# Output of a DFT surrogate for possibly hypothetical materials (not calculations)

When the VAu2–Ga2AsSb(110) interface is calculated with ML-r2SCAN, the γ_int is 0.6 J/m².
When the AuSn–Si(001) interface is calculated with ML-r2SCAN, the γ_int is 0.7 J/m².
When the IrGe–AlGaAs2(110) interface is calculated with ML-r2SCAN, the γ_int is 0.9 J/m².
We ran ML-r2SCAN on Ta2Si on AlN(0001) and found that its γ_int is 2.7 J/m².